| crystal | symmetry | functional | elastic constant (C66) [GPa] |
|---|---|---|---|
| CaMgAl$_{2}$Ge$_{4}$ | P2/m | ML-DFT-r2SCAN | 37.9 |
| CaPt$_{4}$Si$_{3}$ | P4/mmm | ML-DFT-r2SCAN | 44.3 |
| Ag$_{5}$AsS$_{4}$ | P1 | ML-r²SCAN+rVV10 | 12.4 |
| CaCoF$_{4}$ | Cc | ML-r²SCAN+U | 31.0 |